ZrTiZnN [P6₃mc] was studied in ML-r2SCAN, where its bulk modulus equals 144 GPa.

Se on Br's site in CsCdBr3 [P63/mmc] was studied in ML-HSE06 (remark: further charges may be stable), where its transition level above valence band (0/-1) equals 1.73 eV.

A dilute solid solution of tungsten in hafnium metal [P6₃/mmc] was studied in ML-r2SCAN, where its heat of solution from its element equals 1.38 eV.

Within ML-r2SCAN, Sc₂Be₃NiAs₄ [P4̄m2] is found to have a formation energy of -0.63 eV/atom.

ordered Si₀.₅Ge₀.₅Tc₃ [C2/m] was studied in ML-r2SCAN, where its mean linear thermal expansion at 300 K equals 7.3 ppm/K.

Within ML-r2SCAN, ordered Ba₀.₅Ca₀.₅O [Pna2₁] is found to have a hole mass of 3.5 m_e.

Zr6Mo7Ga16 [Fm-3m] was studied in ML-r2SCAN, where its plasma frequency equals 2.14 eV.

A substitutional Mn impurity at the In site in InB₃N₄ [Pm] was studied in ML-DD-RSH-CAM (remark: further charges may be stable), where its transition level above valence band (0/-1) equals 1.83 eV.

Within ML-PBEsol+U, YBiNi₂O₆ [Pc] is found to have an electronic permittivity of 7.22.

Ga8Sn3Te17 [Pm] was studied in ML-GW (G0W0@r²SCAN), where its estimated band gap equals 1.11 eV.

the largely disordered Hf₃Ir/a-HfSiO₄ interface was studied in ML-r2SCAN (remark: a learned potential made the glass; this method failed a lab check), where its effective work function equals 3.89 eV.

BaTe₃ (001) on top of ZnSe (110) was studied in ML-r²SCAN+rVV10 with HSE06 band edges, where its valence offset (film less substrate) equals -0.20 eV.

Within ML-r²SCAN+U, La3Bi5O12 [P1] is found to have a hole mass of 5.3 m_e.

Cu3Rh on amorphous Al2O3 was studied in ML-r2SCAN (remark: a learned potential made the glass), where its unrelaxed work of separation equals 1.24 J/m².

monolayer PdSe2 on Rh(100) was studied in ML-r²SCAN+rVV10, where its unrelaxed work of separation equals 3.09 J/m².

Within ML-PBEsol + spin-orbit coupling, Ca₂Bi [I4/mmm] is found to have a resistivity at 300 K of 91 μΩ cm.

I4/mmm TiAl3(001) on P42/mnm TiO2(100) was studied in ML-r²SCAN+rVV10 with HSE06 band edges (remark: this method failed a lab check), where its electron barrier equals 0.49 eV.

Fe on Be's site in Be2SnGeAs4 [I-4] was studied in ML-DD-RSH-CAM (remark: further charges may be stable), where its transition level above valence band (0/-1) equals 1.11 eV.

Within ML-r2SCAN, amorphous Ga66Mo19Ni15 (remark: a learned potential made the glass) is found to have a density of 7.73 g/cm³.

the (110) YbCu₂Ga surface [Fm3̄m] was studied in ML-RPBE, where its adsorption energy of O by RPBE equals -1.39 eV.

Within ML-r²SCAN+D3, melt-quenched amorphous Ge₂₈As₇₂ (remark: a learned potential made the glass) is found to have an estimated gap without tail states of 1.34 eV.

the junction between ZnCdSe (Zn content 18.75%) and InP, (001) orientation, at the in-plane lattice constant of InP was studied in ML-HSE06 + spin-orbit coupling (remark: this method failed a lab check), where its hole barrier from the first layer into the second equals -0.28 eV.

Within ML-r2SCAN, the Sc_Mg + Mg_Sc antisite pair in Sc₆Mg₂₃P [Fm3̄m] (charge: 0) is found to have an energy to exchange two nearby atoms of 0.74 eV.

O migration by the vacancy mechanism in SrCu2O4 [I41/a] (charge: -2, path: the easiest) was studied in ML-HSE06 on a learned potential's paths, where its migration barrier equals 1.29 eV.